Properties predicted by machine learning for materials that may not exist (not first-principles results):

When CdZn2Te3 (Cmc2_1) (temperature: 300) is calculated with ML-r2SCAN, the isotopically pure average lattice thermal conductivity at 300 K (r2SCAN, BTE) is 6.2 W/m-K.
When the In0.75Al0.25P/In0.8125Al0.1875As interface, coherently strained to (001)-oriented InAs is calculated with ML-HSE06 + SOC (remark: this method failed a lab check), the valence band offset Ev(In0.75Al0.25P) − Ev(In0.8125Al0.1875As) is -0.21 eV.
We ran ML-r2SCAN on TiNb2Rh9 (P4/mmm) and found that its predicted bandgap energy is 0.00 eV.
We ran ML-r²SCAN+D3 on a-Si80As20 (at.%) (remark: a learned potential made the glass) and found that its predicted E_gap (excl. tail states) is 1.72 eV.
When the (105) facet of CaSc4Pt5 (P4/mmm) is calculated with ML-r2SCAN, the work function is 3.51 eV.
We ran ML-HSE06 on the (001) facet of SrY3O8 (C2/m) (from the bulk band edges) and found that its E_vac − E_VBM is 5.80 eV.
When a-(HfO2)0.402(ZrO2)0.378(Al2O3)0.116(Ta2O5)0.104 is calculated with ML-r2SCAN (remark: a learned potential made the glass), the low-frequency dielectric constant is 18.6.
We ran ML-r2SCAN on amorphous silicon calcium yttrium oxide (Si₀.₇₄Ca₀.₁₆Y₀.₁O₁.₇₉) (remark: a learned potential made the glass) and found that its low-frequency dielectric constant is 6.42.